Approximate values: calculated results with some random noise added.

The predicted metastable transition level below conduction band (+1/0) for V<sub>Zn</sub> in monoclinic InGaZnO<sub>4</sub> (indium gallium zinc oxide) (P2/m, an ordered alloy) (remark: the host may rearrange around v_Zn(+1); a lower state of v_Zn(+1) may be missing), using approximate HSE, is 1.90 eV.
Checked the approximate PBE0 binding energy (positive if they attract) (La_Hf(-1) + W_Hf(+1) → La_Hf–W_Hf(0)) for La on Hf's site next to W on Hf's site in monoclinic HfO2 (P21/c) and got 0.59 eV.
Property: shift of the electron barrier; system: the As dopant occupying Si site 3 in plane 1 of an amorphous Ti<sub>0.50</sub>Si<sub>0.50</sub> contact to Si (4 Ti and 2 Si nearest neighbors, sample 14); approximate r2SCAN (VASP, unrelaxed) value: -0.1 eV.
The approximate r²SCAN data give the transition level above valence band (0/-1) for C on N's site next to S on N's site in wurtzite AlN (P63mc) (remark: at or just beyond a band edge in HSE06) as about 4.78 eV.
As for Pa-3 RuTe2(111) on R3m ZrCl2(0001), the conduction offset (film less substrate) with approximate r2SCAN+rVV10 with HSE06 band edges comes out at about -1.81 eV.
Using approximate r²SCAN, we find that the lowest energy found relative to the nearest pair (charge -1, 4.16 Å apart) for a nearest-neighbor V<sub>O</sub>–V<sub>Sc</sub> pair in cubic scandium sesquioxide (Ia-3) is about 1.59 eV.
Note that the approximate r2SCAN (VASP, unrelaxed, k points: 4) shift of the electron barrier for substitutional C on Si site 2 (2 Ge and 2 Si neighbors) in layer 3 of the a-Ti<sub>0.62</sub>(Si,Ge)0.38/Si<sub>0.5</sub>Ge<sub>0.5</sub> interface (sample 1) is about -0.2 eV.
Modelling substitutional C on Ge or Si sites at the Si<sub>0.75</sub>Ge<sub>0.25</sub>/Si(001) interface (1.69×10¹⁴ per cm²) (remark: the alloy is an ordered stand-in) with approximate r²SCAN, one finds that the segregation energy (from the interior of Si) is -0.05 eV.
The predicted transition level above valence band (0/-1) for a nearest-neighbor La<sub>Al</sub>–Zn<sub>Al</sub> pair in alpha-aluminum(III) oxide (R-3c), using approximate r²SCAN, is 0.80 eV.
With exchange and correlation described by approximate r2SCAN+rVV10, the unrelaxed work of separation for monolayer ZrSe2 on Au(111) is about 0.5 J/m².
For I4/mcm W5Si3(110) on P3221 SiO2(01-11) (remark: this method failed a lab check: a barrier's change between two metals on one substrate), the hole barrier at the approximate r2SCAN+rVV10 with HSE06 band edges level of theory is 3.61 eV.
[approximate r²SCAN] The transition level above valence band (+1/0) for a vacancy of Ge next to interstitial F in diamond-cubic Ge (Fd-3m) is about 0.05 eV.
For the transition level above valence band (0/-1) of a nearest-neighbor Al<sub>Zr</sub>–W<sub>Hf</sub> pair in monoclinic ordered Hf<sub>0.5</sub>Zr<sub>0.5</sub>O<sub>2</sub> (Pc, an ordered alloy), approximate HSE yields about 3.41 eV.
